Estimates for ideal, clean interfaces

## Be(0001) on NbB(111) (CrB structure)
ML-estimated r2SCAN+rVV10 results
remark: this method has passed no lab check, and failed one on pairs that react
ideal work of separation: 3.67 J/m²

## LaZn(111)/Cu3Sn(100) junction
ML-estimated r2SCAN+rVV10 results
ideal work of separation: 2.13 J/m²

## BiInO3(110)/Nb2Se9(001) junction
ML-estimated r2SCAN+rVV10 results
ideal work of separation: 0.59 J/m²

## KBr(001) covered by Hf(0001)
ML-estimated r2SCAN+rVV10 results
remark: this method failed a lab check: a work of adhesion's change between two substrates
ideal work of separation: 0.51 J/m²

## Sn(100)/InGaN2(110) [wurtzite (10-10)] junction
ML-estimated r2SCAN+rVV10 results
remark: this method failed a lab check: work of separation
ideal work of separation: 1.51 J/m²

## ThGe(100)/BaAgP(10-10) junction
ML-estimated r2SCAN+rVV10 results
remark: this method failed a lab check: work of separation
ideal work of separation: 1.3 J/m²

## Ca-terminated CaSnO3(010) covered by W(110)
ML-estimated r2SCAN+rVV10 results
remark: this method failed a lab check: a work of adhesion's change between two substrates
ideal work of separation: 1.61 J/m²

## TbTe(100)/MnAs(10-10) junction
ML-estimated r2SCAN+rVV10 results
ideal work of separation: 1.3 J/m²

## I4/mmm Sm2O2Te(103) on F-43m GaAs(110)
ML-estimated r2SCAN+rVV10 results
ideal work of separation: 0.62 J/m²

## Ca(110)/ZrMo2(110) junction
ML-estimated r2SCAN+rVV10 results
ideal work of separation: 2.37 J/m²

## FeF2(110)/Cu2HgSiS4(110) junction
ML-estimated r2SCAN+rVV10 results
ideal work of separation: 0.55 J/m²

## Hf3Si2(100)/Mg(10-10) junction
ML-estimated r2SCAN+rVV10 results
ideal work of separation: 2.13 J/m²

## AlB2-type YSi2(11-20)/CdCN2(01-12) junction
ML-estimated r2SCAN+rVV10 results
remark: this method failed a lab check: work of separation
ideal work of separation: 0.91 J/m²

## Fm-3m Au(110) on Fm-3m Th(100)
ML-estimated r2SCAN+rVV10 results
ideal work of separation: 3.61 J/m²

## Pd4Se(100)/YPt3(110) junction
ML-estimated r2SCAN+rVV10 results
ideal work of separation: 3.5 J/m²

## HfRu(111)/cubic HfO2(111) junction
ML-estimated r2SCAN+rVV10 results
remark: this method failed a lab check: work of separation
ideal work of separation: 1.93 J/m²